Estimated by a model fitted to DFT

At the ML-r2SCAN+rVV10 level, P42/m PdS(110) on Pn-3m SiC2N4(110) shows an interface separation energy of 1.1 J/m^2.
According to ML-r2SCAN+rVV10, YCo5(10-10) (P6/mmm)/NbP(101) (I41md) has an interface separation energy of 3.9 J/m^2.
According to ML-r2SCAN+rVV10, Nb3Si2(100) (P4/mbm)/RbDyO2(0001) (R-3m) (remark: this method failed a lab check: work of separation) has an interface separation energy of 0.4 J/m^2.
At the ML-r2SCAN+rVV10 level, ZrRu(100) (Pm-3m)/SrMg2Sb2(10-11) (P-3m1) (remark: this method failed a lab check: work of separation) shows an interface separation energy of 2.1 J/m^2.
According to ML-r2SCAN+rVV10, ZrB12(100) (Fm-3m)/Cu3VS4(100) (P-43m) (remark: this method failed a lab check: work of separation) has an interface separation energy of 1.3 J/m^2.
According to ML-r2SCAN+rVV10, MnTe(0001) (P63/mmc)/As2Te3(001) (C2/m) has an interface separation energy of 0.5 J/m^2.
According to ML-r2SCAN+rVV10, P4/mmm FePd(101) on C2/c Ta2O5(110) (remark: this method failed a lab check: work of separation) has an interface separation energy of 1.3 J/m^2.
According to ML-r2SCAN+rVV10, an In(101) coating on TaN-terminated TaN(11−21) (ε-TaN structure) (remark: this method has passed no lab check, and failed one on pairs that react) has a work of interfacial separation per unit area of 1.8 J/m^2.
At the ML-r2SCAN+rVV10 level, FeAl3Si2(001) (Pbcn)/AuBr(001) (P42/ncm) (remark: this method failed a lab check: work of separation) shows an interface separation energy of 1.6 J/m^2.
According to ML-r2SCAN+rVV10, CaAg(010) (Cmcm)/TbMg(100) (Pm-3m) has an interface separation energy of 1.5 J/m^2.
According to ML-r2SCAN+rVV10, NdMg2(110) (Fd-3m)/MoS2(0001) (P63/mmc) (remark: this method failed a lab check: work of separation) has an interface separation energy of 1.2 J/m^2.
At the ML-r2SCAN+rVV10 level, a Rh(111) coating on YAlO3(010) (orthorhombic perovskite structure) (remark: this method failed a lab check: a work of adhesion's change between two substrates) shows a work of interfacial separation per unit area of 2.3 J/m^2.
At the ML-r2SCAN+rVV10 level, SrMg2As2(0001) (P-3m1)/BaSiO3(001) (P212121) shows an interface separation energy of 0.8 J/m^2.
According to ML-r2SCAN+rVV10, Pm-3m CoGa(110) on I4/mcm Ta5Ge3(110) has an interface separation energy of 3.9 J/m^2.
At the ML-r2SCAN+rVV10 level, P4/nmm ZrS(001) on P63/mmc Ru(0001) shows an interface separation energy of 2.2 J/m^2.
According to ML-r2SCAN+rVV10, Ti2InN(0001) (P63/mmc)/MgAl2Se4(0001) (R-3m) (remark: this method failed a lab check: work of separation) has an interface separation energy of 1.3 J/m^2.
At the ML-r2SCAN+rVV10 level, YPt3(100) (Pm-3m)/V5Si3(100) (I4/mcm) shows an interface separation energy of 5.1 J/m^2.
At the ML-r2SCAN+rVV10 level, Nb3Sn(100) (Pm-3n)/YAg(110) (Pm-3m) shows an interface separation energy of 2.8 J/m^2.
According to ML-r2SCAN+rVV10, Sr2Nb5O9(001) (P4/mmm)/Cu2CdGeTe4(001) (I-42m) (remark: this method failed a lab check: work of separation) has an interface separation energy of 1 J/m^2.
According to ML-r2SCAN+rVV10, IrO2(110) (P42/mnm)/LaMg2(100) (Fd-3m) has an interface separation energy of 4.3 J/m^2.
According to ML-r2SCAN+rVV10, Mo(110) on W2B(101) (CuAl2 structure) (remark: this method has passed no lab check, and failed one on pairs that react) has a work of interfacial separation per unit area of 5.5 J/m^2.
At the ML-r2SCAN+rVV10 level, SrNbO3(101) (Pnma)/HfZrO4(001) (P-1) [baddeleyite (001)] (remark: this method failed a lab check: work of separation) shows an interface separation energy of 1.6 J/m^2.
At the ML-r2SCAN+rVV10 level, Na3OCl(100) (Pm-3m)/RbTbSe2(0001) (R-3m) shows an interface separation energy of 0.4 J/m^2.
According to ML-r2SCAN+rVV10, Be(0001) (P63/mmc)/InP(110) (F-43m) (remark: this method failed a lab check: work of separation) has an interface separation energy of 1.2 J/m^2.